A fitted model's guesses for known or invented materials:

When monoclinic Pb2O3(10-1) grown on cubic Ge(100) is calculated with ML-r2SCAN+rVV10 with HSE06 band edges, the valence band offset E_v(Pb2O3) − E_v(Ge) is -1.56 eV.
When a Mg(i) center in orthorhombic MgSrSi in Pnma is calculated with ML-HSE (remark: further charges may be stable), the transition level ε(1+/0) measured from the VBM is 0.36 eV.
We ran ML-r²SCAN on orthorhombic Sn5PbPt3 in Imm2 and found that its elastic shear modulus is 27.6 GPa.
We ran ML-r2SCAN+rVV10 with HSE06 band edges on trigonal BaMg2As2(0001) grown on zircon-type ZrSiO4(110) and found that its valence band offset E_v(BaMg2As2) − E_v(ZrSiO4) is 4.89 eV.
We ran an ML model of a dielectric-dependent hybrid + spin-orbit coupling on the β-(Al0.625Ga0.375)2O3/β-Al1.25In0.25Ga0.5O3 heterojunction on β-Al0.5Ga1.5O3(−201) (remark: this method failed a lab check) and found that its conduction band offset E_c(β-Al1.25In0.25Ga0.5O3) − E_c(β-Al1.25Ga0.75O3) is -0.29 eV.
We ran ML-r2SCAN+rVV10 with HSE06 band edges on P-6m2 WN(10-10) on Pa-3 MgSe2(100) (remark: this method failed a lab check) and found that its electron barrier height is 1.73 eV.
When P6/mmm HfB2(10-11) on R-3c CaCO3(10-11) is calculated with ML-r2SCAN+rVV10 with HSE06 band edges (remark: this method failed a lab check), the electron barrier height is 3.04 eV.
We ran ML-r²SCAN on monoclinic Fe6IrH in P2_1/c and found that its estimated band gap is 0.00 eV.
We ran ML-r²SCAN on a-Si0.93Mg0.07O1.76N0.11 (remark: a learned potential made the glass) and found that its estimated band gap (tail states included) is 4.32 eV.
We ran ML-r²SCAN on an orthorhombic AgPd5As2(103) slab in Immm and found that its surface energy σ is 0.90 J m⁻².
When a V(Th)⁰ center in orthorhombic Al2Rh2Th in Cmc2_1 (Th-rich chemical potentials) is calculated with ML-r²SCAN, the defect formation enthalpy ΔH_f is 4.28 eV.
When orthorhombic Sn6DyLa3 in Cmmm is calculated with ML-r²SCAN, the formation energy is -0.78 eV atom⁻¹.
We ran ML-r²SCAN on the (310) surface of YOF in F-43m and found that its IP is 5.93 eV.
We ran ML-HSE on triclinic C6H6ClCdBiO3 in P-1 and found that its estimated band gap is 4.51 eV.
We ran ML-HSE on SrCs2GeS4 in C2 and found that its estimated band gap is 3.84 eV.
When the a-SiO2/a-HfO2 interface with Zr–Hg oxide interlayer (cation ratio 75:25) is calculated with ML-r²SCAN (remark: a learned potential made the glass; this method failed a lab check; the HfO2 is largely crystalline), the ΔVt is -0.457 V.